Surrogate-model predictions

formula & space group & case & method & result \\
\hline
HfZrO4 & Pc & nearest-neighbour pair of In occupying one Hf site and the Cd-on-Zr substitution, an ordered alloy & ML-predicted HSE06 & binding energy in the neutral charge state 0.6 eV \\
HfSiO4 & I41/amd & extra, interstitial hafnium atom beside carbon at a silicon site & ML-HSE06 & binding energy for C_Si(0) + Hf_i(0) → C_Si–Hf_i(0) 4.38 eV \\